* Ni2Sr5F [I4/mcm, No. 140]: ML-r2SCAN meta-GGA reflectance (650 nm) 50.0 %